Surrogate-model predictions

Crystal  Theory  Remark  Result
tetragonal Hf$_5$Te$_4$(100) deposited on fcc Co(100)  ML-r²SCAN+rVV10  -  work of separation (WoS) 1.98 J/m^2
P63/mmc Ru(0001) on R-3m RbLaSe2(0001)  ML-r²SCAN+rVV10  this method failed a lab check: work of separation  work of separation (WoS) 0.39 J/m^2
rhombohedral Zr$_3$O(0001) deposited on trigonal TiTe$_2$(0001)  ML-r²SCAN+rVV10  -  work of separation (WoS) 1.95 J/m^2
trigonal Ni$_2$In$_3$(10$\bar{1}$0) deposited on cubic Cu$_3$Au(110)  ML-r²SCAN+rVV10  -  work of separation (WoS) 2.89 J/m^2
orthorhombic RuSb$_2$(010) deposited on β-SiB$_3$(100)  ML-r²SCAN+rVV10  -  work of separation (WoS) 2.75 J/m^2
bcc Na(100) deposited on cubic TiPtGe(100)  ML-r²SCAN+rVV10  this method failed a lab check: work of separation  work of separation (WoS) 1.51 J/m^2
orthorhombic Cu$_2$GeTe$_3$(101) deposited on hexagonal Pm(0001)  ML-r²SCAN+rVV10  -  work of separation (WoS) 2.28 J/m^2
Mo(110) coating on OsB$_2$(110)  ML-r²SCAN+rVV10  this method has passed no lab check, and failed one on pairs that react  interfacial cleavage energy 5.02 J/m^2
cubic NbO(100) deposited on tetragonal Pb$_2$ZrTiO$_6$(110) [perovskite (100)]  ML-r²SCAN+rVV10  this method failed a lab check: work of separation  work of separation (WoS) 3.65 J/m^2
marcasite-type CuSe$_2$(001) deposited on cubic PmPo(100)  ML-r²SCAN+rVV10  -  work of separation (WoS) 1.39 J/m^2
R-3m Sr2NI(0001) on Fm-3m HfO2(111)  ML-r²SCAN+rVV10  -  work of separation (WoS) 0.19 J/m^2
hexagonal Cr$_2$AlC(10$\bar{1}$0) deposited on rock-salt TbAs(100)  ML-r²SCAN+rVV10  -  work of separation (WoS) 1.36 J/m^2
hexagonal MgB$_2$(0001) deposited on 4H SiC(0001)A  ML-r²SCAN+rVV10  this method failed a lab check: work of separation  work of separation (WoS) 4.83 J/m^2
cubic TiW(100) [bcc (100)] deposited on tetragonal WSi$_2$(001)  ML-r²SCAN+rVV10  -  work of separation (WoS) 5.42 J/m^2
cubic PtAl(110) deposited on cubic BaMoO$_3$(110)  ML-r²SCAN+rVV10  -  work of separation (WoS) 1.64 J/m^2
bcc Nb(100) deposited on orthorhombic Co$_2$Si(001)  ML-r²SCAN+rVV10  -  work of separation (WoS) 4.53 J/m^2
Na(110) coating on Mg-terminated MgB$_2$(0001)  ML-r²SCAN+rVV10  this method has passed no lab check, and failed one on pairs that react  interfacial cleavage energy 0.8 J/m^2
Os(0001) coating on Y$_2$Si$_2$O$_7$(111)  ML-r²SCAN+rVV10  this method failed a lab check: a work of adhesion's change between two substrates  interfacial cleavage energy 0.95 J/m^2
Rh(001) coating on tungsten carbide-structured TaN(10$\bar{1}$0)  ML-r²SCAN+rVV10  this method has passed no lab check, and failed one on pairs that react  interfacial cleavage energy 3.19 J/m^2
trigonal Ti$_2$O(0001) deposited on α2-Ti$_3$Al(20$\bar{2}$1)  ML-r²SCAN+rVV10  -  work of separation (WoS) 4.45 J/m^2
rhombohedral SmSI(0001) deposited on tetragonal Na$_2$HgO$_2$(001)  ML-r²SCAN+rVV10  -  work of separation (WoS) 0.23 J/m^2
β-WP$_2$(111) deposited on hexagonal MgB$_2$(10$\bar{1}$0)  ML-r²SCAN+rVV10  -  work of separation (WoS) 3.02 J/m^2
TaN(11$\bar{2}$0) [P$\bar{6}$m2] deposited on tetragonal InGaAs$_2$(112) [zincblende (110)]  ML-r²SCAN+rVV10  this method failed a lab check: work of separation  work of separation (WoS) 1.86 J/m^2
monoclinic Pt$_5$Se$_4$(001) deposited on cubic ScPdSb(110)  ML-r²SCAN+rVV10  this method failed a lab check: work of separation  work of separation (WoS) 1.8 J/m^2